Estimates for ideal, clean interfaces

ML-predicted r2SCAN+rVV10 run on VTc (100)/nickel arsenide (10-10) finished: work of separation W_sep = 3.91 J m-2
ML-predicted r2SCAN+rVV10 run on CaAg (001)/lithium arsenide (0001) (remark: this method failed a lab check: work of separation) finished: work of separation W_sep = 0.89 J m-2
ML-predicted r2SCAN+rVV10 run on platinum diselenide (0001)/discandium carbide (0001) finished: work of separation W_sep = 2.38 J m-2
ML-predicted r2SCAN+rVV10 run on bismuth (0001)/TbZn (111) finished: work of separation W_sep = 1.96 J m-2
ML-predicted r2SCAN+rVV10 run on aluminum (111)/KErTe2 (11-20) (remark: this method failed a lab check: work of separation) finished: work of separation W_sep = 0.64 J m-2
ML-predicted r2SCAN+rVV10 run on indium (110)/barium molybdate (101) (remark: this method failed a lab check: work of separation) finished: work of separation W_sep = 0.42 J m-2
ML-predicted r2SCAN+rVV10 run on TaNi3 (010)/lanthanum oxyfluoride (100) (remark: this method failed a lab check: work of separation) finished: work of separation W_sep = 1.95 J m-2
ML-predicted r2SCAN+rVV10 run on vanadium dihydride (111)/sodium peroxide (0001) (remark: this method failed a lab check: work of separation) finished: work of separation W_sep = 0.97 J m-2
ML-predicted r2SCAN+rVV10 run on Pm-3m YZn(111) on P6/mmm YB2(10-11) finished: work of separation W_sep = 2.47 J m-2
ML-predicted r2SCAN+rVV10 run on cubic cadmium sulfide (100)/indium arsenide (100) finished: work of separation W_sep = 1.3 J m-2
ML-predicted r2SCAN+rVV10 run on CoPt (101)/AlInN2 (010) [wurtzite (10-10)] (remark: this method failed a lab check: work of separation) finished: work of separation W_sep = 1.94 J m-2
ML-predicted r2SCAN+rVV10 run on cesium (100)/iron platinum (100) finished: work of separation W_sep = 1.48 J m-2
ML-predicted r2SCAN+rVV10 run on silver (100)/potassium antimonide (10-11) (remark: this method failed a lab check: work of separation) finished: work of separation W_sep = 0.8 J m-2
ML-predicted r2SCAN+rVV10 run on Fm-3m K2Te(110) on Pnma LaLuO3(100) finished: work of separation W_sep = 0.89 J m-2
ML-predicted r2SCAN+rVV10 run on Pm-3n Mo3Ge(100) on Fm-3m HfN(100) finished: work of separation W_sep = 2.98 J m-2
ML-predicted r2SCAN+rVV10 run on P6/mmm ZrB2(10-11) on Fm-3m YH2(110) finished: work of separation W_sep = 1.96 J m-2
ML-predicted r2SCAN+rVV10 run on 6H silicon carbide (0001)B/RbSmO2 (0001) finished: work of separation W_sep = 0.76 J m-2
ML-predicted r2SCAN+rVV10 run on Cmc21 Si2N2O(110) on Pnma SrCaGe(001) finished: work of separation W_sep = 1.66 J m-2
ML-predicted r2SCAN+rVV10 run on Cmcm ZrSi2(001) on Pbcn V2C(111) finished: work of separation W_sep = 3.58 J m-2
ML-predicted r2SCAN+rVV10 run on vanadium phosphide (10-10)/barium orthoplumbate (001) (remark: this method failed a lab check: work of separation) finished: work of separation W_sep = 1.09 J m-2
ML-predicted r2SCAN+rVV10 run on thorium mononitride (100)/ditantalum boride (001) finished: work of separation W_sep = 2.77 J m-2
ML-predicted r2SCAN+rVV10 run on NdZn (110)/zinc germanium nitride (010) (remark: this method failed a lab check: work of separation) finished: work of separation W_sep = 2.41 J m-2
ML-predicted r2SCAN+rVV10 run on P63/mmc AuSn(10-11) on P213 FeSi(100) (remark: this method failed a lab check: work of separation) finished: work of separation W_sep = 2.46 J m-2
ML-predicted r2SCAN+rVV10 run on Pbcn FeAl3Si2(110) on P63/mmc Tl(0001) finished: work of separation W_sep = 1.13 J m-2
ML-predicted r2SCAN+rVV10 run on V3Ge (100)/V3S (100) finished: work of separation W_sep = 4.41 J m-2
ML-predicted r2SCAN+rVV10 run on Cmc21 BaZnF4(010) on P42/mnm MnO2(100) finished: work of separation W_sep = 0.91 J m-2
ML-predicted r2SCAN+rVV10 run on trinickel boride (001)/niobium carbide (100) finished: work of separation W_sep = 3.27 J m-2
ML-predicted r2SCAN+rVV10 run on cobalt monogermanide (001)/Gd2BiO2 (001) finished: work of separation W_sep = 2.66 J m-2
ML-predicted r2SCAN+rVV10 run on tantalum hemicarbide (0001)/Mg3Nb6O11 (0001) (remark: this method failed a lab check: work of separation) finished: work of separation W_sep = 1.6 J m-2
ML-predicted r2SCAN+rVV10 run on platinum silicide (100)/lanthanum oxyfluoride (001) (remark: this method failed a lab check: work of separation) finished: work of separation W_sep = 1.01 J m-2
ML-predicted r2SCAN+rVV10 run on tin selenide (100) [Pnma]/rhombohedral lanthanum aluminate (0001) finished: work of separation W_sep = 0.55 J m-2
ML-predicted r2SCAN+rVV10 run on tellurium dioxide (110)/yttrium niobate (22-1) finished: work of separation W_sep = 1.06 J m-2